# Estimates from a network trained on simulations for materials that may not exist (not simulated directly)

We ran ML-r2SCAN+U on NaMoSiO₅ (C2/c) and found that its vm is 4.30 km/s.
We ran ML-DFT (r2SCAN) on NbRh₉B₂ (P4/mmm) and found that its vm is 3.93 km/s.
We ran ML-DFT (r2SCAN) on Y₆Co₂Bi (Immm) and found that its vm is 2.39 km/s.
We ran ML-r2SCAN+rVV10 on Ga₅Se₈ (F-43m) and found that its vm is 1.81 km/s.
We ran ML-DFT (r2SCAN) on Y2Ir2Zn3Ga (Cm) and found that its vm is 2.04 km/s.
When La₂Mg₂Ni₁₅ (R-3m) is calculated with ML-DFT (r2SCAN), the vm is 3.15 km/s.
When CuSc₂B₄O₁₀ (P2₁/c) is calculated with ML-DFT (r2SCAN), the vm is 6.07 km/s.
When Ba₂K₂ZnO₂Se₂ (Pmn2₁) is calculated with ML-DFT (r2SCAN), the vm is 2.37 km/s.
When Rb2O2H2MoI4 (Cmc21) is calculated with ML-DFT (r2SCAN), the vm is 1.37 km/s.
When LuRu₂Al₁₀ (Cmcm) is calculated with ML-DFT (r2SCAN), the vm is 4.32 km/s.
We ran ML-DFT (r2SCAN) on CrNi2GeC (I4/mcm) and found that its vm is 3.52 km/s.
We ran ML-DFT (r2SCAN) on Y₃GeSe₂ (Immm) and found that its vm is 3.36 km/s.